formula  symmetry  system  functional  remark  (-1/0) defect level above the top of the valence band [eV]
CdSnSbP  Cc  Li on Cd's site  ML-DD-RSH-CAM  further charges may be stable  0.00
ZrScMgYO₆  #146  v_Mg  ML-HSE06  further charges may be stable  1.24
GeSi3O8  P3221  Sb on Ge's site  ML-HSE06  further charges may be stable  4.32
Ga₂CaS₄  #70  Gd_Ca  ML-r2SCAN with HSE06 band edges  further charges may be stable; 4f levels left out  3.53